Predictions of a model fitted to DFT for real and hypothetical materials:

ML-r2SCAN+rVV10 predicts that a rhombohedral LaAlO3 (10-14)/cubic Sc2O3 (110) stack (remark: this method failed a lab check) has a work of separation of 1.90 J/m².
ML-r2SCAN+rVV10 predicts that a delafossite PtCoO2 (01-12)/hexagonal Al5C3N (0001) stack (remark: this method failed a lab check) has a work of separation of 1.59 J/m².
ML-r2SCAN+rVV10 gives I4/mcm Ta2B(001) on Fd-3m MgSc2S4(100) (remark: this method failed a lab check) a work of separation of 2.26 J/m².
ML-r2SCAN+rVV10 predicts that a cubic TiC (100)/hexagonal WN (10-12) stack, lattice match 4 (remark: this method failed a lab check) has a work of separation of 4.21 J/m².
ML-r2SCAN+rVV10 predicts that a tetragonal NbPd3 (112)/cubic Dy2O3 (110) stack (remark: this method failed a lab check) has a work of separation of 1.74 J/m².
ML-r2SCAN+rVV10 predicts that a tetragonal TiAl (101)/cubic ZrRu (111) stack (remark: this method failed a lab check) has a work of separation of 4.22 J/m².
ML-r2SCAN+rVV10 predicts that F-43m ZnSe(100) on Pnnm RuAs2(101) (remark: this method failed a lab check) has a work of separation of 1.29 J/m².
ML-r2SCAN+rVV10 gives an orthorhombic IrGe (011)/cubic TaN (100) stack (remark: this method failed a lab check) a work of separation of 2.25 J/m².
ML-r2SCAN+rVV10 predicts that Pmc21 ScAlN2(100) [wurtzite (11-20)] on I4/mmm HfH2(101) (remark: this method failed a lab check) has a work of separation of 1.99 J/m².
ML-r2SCAN+rVV10 predicts that a tetragonal BaZrN2 (001)/trigonal SrMg2Sb2 (0001) stack (remark: this method failed a lab check) has a work of separation of 1.04 J/m².
ML-r2SCAN+rVV10 gives I41/a CaMoO4(001) on P42/m PdS(001) (remark: this method failed a lab check) a work of separation of 0.58 J/m².
ML-r2SCAN+rVV10 predicts that a tetragonal Cu2ZnSiTe4 (103)/tetragonal SnF4 (001) stack (remark: this method failed a lab check) has a work of separation of 0.45 J/m².